# Predictions of a model fitted to DFT for real and hypothetical materials

the B0.9Zn0.1O1.45/GaN heterojunction was studied in ML-r2SCAN with hybrid band edges (remark: a learned potential made the glass; this method failed a lab check), where its electron barrier equals 4.13 eV.